Formula	Symmetry	Functional	Remark	Result
Si-Nb-Al-O glass (cation ratio Si:Nb:Al = 72:17:11)	-	ML-r2SCAN+rVV10	a learned potential made the glass	Young modulus 62 GPa
MgMnV2O8	C2/m	ML-r2SCAN+U and HSE06	-	high-frequency dielectric constant 4.51